Rough figures, taken from calculations and perturbed at random

{"formula": "4H-SiC", "case": "nearest-neighbour configuration of a single F interstitial and the Cl_C substitutional defect", "xc": "approximate HSE06", "binding energy (positive if they attract) (between neutral defects) [eV]": 3.77}
{"formula": "HfZrO4", "sg": "Pc", "case": "Y occupying one Hf site and the Al_Zr substitutional defect on neighbouring sites, an ordered alloy", "xc": "approximate HSE06", "binding energy (positive if they attract) (between neutral defects) [eV]": 0.79}
{"formula": "monoclinic HfO2", "sg": "P21/c", "case": "V_O vacancy beside an Y_Hf substitution", "xc": "approximate HSE06", "binding energy (positive if they attract) (Y_Hf(-1) + v_O(0) → Y_Hf–v_O(-1)) [eV]": 0.05}